ML-hybrid DFT (HSE06) predicts that the (010) surface of Ca2TiO4 (space group Pbam) (from the bulk band edges) has an ionization energy of 5.53 eV.
ML-r2SCAN with HSE06 band edges gives a Sn atom occupying a Ga lattice site (Sn(Ga)) in triclinic Ga27As26N (space group #1) (growth conditions most conducive to defect formation) (remark: further charges may be stable) a formation energy with the Fermi level at midgap of 0.42 eV.